At the ML-r2SCAN level, BaNaCl$_{3}$ [Cmcm] shows an ε$_{∞}$ (r2SCAN) of 2.76.
According to ML-r²SCAN+rVV10, CdAg$_{2}$SiTe$_{4}$ [I$\bar{4}$] has an average electron effective mass of 0.113 m_0.
According to ML-r²SCAN+rVV10 with HSE06 band edges, C2/c V2Se9(110) on Pnma LaCrO3(100) has a valence band offset of V$_{2}$Se$_{9}$ with respect to LaCrO$_{3}$ of 1.12 eV.
According to ML-r2SCAN, Sr2MnCu52Pt19Au4 [C2/m] has a plasma frequency ω$_{p}$ of 3.86 eV.
At the ML-r2SCAN level, a dilute solid solution of silver in A15 wolfram shows a solution enthalpy referenced to the pure solute element of 2.36 eV.
According to ML-r2SCAN, the interface between crystalline Rh$_{3}$Lu and amorphous ZrO$_{2}$, interfacial oxygen 7 nm⁻² (remark: a learned potential made the glass) has an unrelaxed work of adhesion of 4.04 J/m2.
At the ML-r²SCAN+rVV10 level, Fd-3m Ag2MoO4(110) on I4/mmm Na2HgO2(001), fit 2 (remark: this method failed a lab check) shows a work of separation W$_{sep}$ of 0.56 J/m2.
According to ML-r²SCAN+rVV10 with HSE06 band edges, a P antisite on the Cd site (P$_{\mathrm{Cd}}$) in Cd$_{5}$P$_{2}$I$_{4}$ [P6$_{3}$/mmc] (remark: further charges may be stable) has a trap level E$_{t}$ − E$_{v}$ (-/0) of 1.38 eV.
At the ML-r²SCAN+rVV10 with HSE06 band edges level, a P substitutional on As (P$_{\mathrm{As}}$) in Sr$_{3}$As$_{4}$ [Fdd2] (under the most favorable growth conditions for the defect) (remark: further charges may be stable) shows a formation energy ΔE$_{f}$ with the Fermi level at the center of the bandgap of 0.11 eV.
At the ML-r2SCAN level, a neutral O vacancy in NbO2 [Fddd] (O-rich) shows an E$_{form}$ of 5.65 eV.
According to ML-r2SCAN, La2Pd3CuGe4 [P-4m2] has a bulk modulus of 113 GPa.
According to ML-r2SCAN, Ca15NiC13 [Immm] has an estimated band gap of 0.00 eV.